Values estimated by a neural network for known or invented materials (not first-principles results)

We ran ML-r2SCAN+rVV10 with HSE06 band edges on K(110) on Na2O(111) (antifluorite structure) and found that its n-type barrier height is 1.03 eV.
We ran ML-r2SCAN+rVV10 with HSE06 band edges on the lithium niobate-structured LiTaO3(11−20)–Zn(0001) interface and found that its n-type barrier height is 0.77 eV.
We ran ML-r2SCAN+rVV10 with HSE06 band edges on the ZrO2(001) (baddeleyite type)–TiN(001) interface and found that its n-type barrier height is 0.87 eV.
When the K-ended cubic perovskite-structured KMgF3(001)–Cr(110) interface is calculated with ML-r2SCAN+rVV10 with HSE06 band edges, the n-type barrier height is 4.28 eV.
We ran ML-r2SCAN+rVV10 with HSE06 band edges on the fluorite-structured BaF2(111)–Ir(001) interface and found that its n-type barrier height is 4.16 eV.
When the olivine-structured Mg2SiO4(100)–CuZn(110) interface is calculated with ML-r2SCAN+rVV10 with HSE06 band edges, the n-type barrier height is 3.43 eV.
We ran ML-r2SCAN+rVV10 with HSE06 band edges on the Ti-ended orthorhombic perovskite-structured CaTiO3(010)–CuPd(110) interface and found that its n-type barrier height is 0.72 eV.
We ran ML-r2SCAN+rVV10 with HSE06 band edges on the rock salt-structured KCl(001)–Cd(0001) interface and found that its n-type barrier height is 2.77 eV.
We ran ML-r2SCAN+rVV10 with HSE06 band edges on the sinoite-structured Si2N2O(110)–Fe(110) interface and found that its n-type barrier height is 3.89 eV.
We ran ML-r2SCAN+rVV10 with HSE06 band edges on the rutile-structured SnO2(110)–Nb(110) interface and found that its n-type barrier height is -0.49 eV.
When Mo(110) on Si-ended La2SiO5(010) (X1 oxyorthosilicate structure) is calculated with ML-r2SCAN+rVV10 with HSE06 band edges, the n-type barrier height is 1.86 eV.
When the orthorhombic perovskite-structured LaGaO3(010)–RuAl(110) interface is calculated with ML-r2SCAN+rVV10 with HSE06 band edges, the n-type barrier height is 2.48 eV.
We ran ML-r2SCAN+rVV10 with HSE06 band edges on the zircon-structured ZrSiO4(101)–Al(111) interface and found that its n-type barrier height is 1.93 eV.
We ran ML-r2SCAN+rVV10 with HSE06 band edges on the orthorhombic perovskite-structured LaGaO3(100)–CuZn(110) interface and found that its n-type barrier height is 2.00 eV.
When the antifluorite-structured Li2O(110)–CuAu(101) interface is calculated with ML-r2SCAN+rVV10 with HSE06 band edges, the n-type barrier height is 3.96 eV.
When Os(0001) on ZrO2(100) (polar orthorhombic hafnia structure) is calculated with ML-r2SCAN+rVV10 with HSE06 band edges, the n-type barrier height is 1.98 eV.
We ran ML-r2SCAN+rVV10 with HSE06 band edges on the Ca-ended orthorhombic perovskite-structured CaSnO3(010)–La(111) interface and found that its n-type barrier height is -0.05 eV.
When the SiO2(101) (α-cristobalite type)–NiAl(110) interface is calculated with ML-r2SCAN+rVV10 with HSE06 band edges, the n-type barrier height is 3.93 eV.
When Cu(111) on ZrO2(101) (tetragonal zirconia structure) is calculated with ML-r2SCAN+rVV10 with HSE06 band edges, the n-type barrier height is 1.67 eV.
We ran ML-r2SCAN+rVV10 with HSE06 band edges on the Zr-ended orthorhombic perovskite-structured CaZrO3(010)–Cu(111) interface and found that its n-type barrier height is 2.31 eV.
When the andalusite-structured Al2SiO5(001)–Tl(0001) interface is calculated with ML-r2SCAN+rVV10 with HSE06 band edges, the n-type barrier height is 3.14 eV.
We ran ML-r2SCAN+rVV10 with HSE06 band edges on the rutile-structured MgF2(100)–Ag(001) interface and found that its n-type barrier height is 2.19 eV.
We ran ML-r2SCAN+rVV10 with HSE06 band edges on the rock salt-structured NaF(110)–CuZn(110) interface and found that its n-type barrier height is 3.37 eV.
When the X2 oxyorthosilicate-structured Y2SiO5(−111)–TiN(001) interface is calculated with ML-r2SCAN+rVV10 with HSE06 band edges, the n-type barrier height is 2.01 eV.